Approximate values from a learned model (not first-principles results)

We ran ML-r²SCAN+rVV10 on monolayer arsenene on Ru(0001) and found that its unrelaxed work of separation is 2.04 J/m².
When a Pd(001)/Hf-terminated orthorhombic perovskite-structured SrHfO₃(101) stack is calculated with ML-r²SCAN+rVV10 (remark: this method failed a lab check), the work of separation is 1.60 J/m².
We ran ML-HSE06 + SOC on the GaP/AlP₀.₆₈₇₅Sb₀.₃₁₂₅ heterojunction, (001) orientation, at the in-plane lattice constant of GaAs (remark: this method failed a lab check) and found that its hole barrier from the first layer into the second is -0.12 eV.
When TaNi2 on 3C-SiC(001) is calculated with ML-r²SCAN with HSE06 band edges (remark: this method failed a lab check), the electron barrier is 0.67 eV.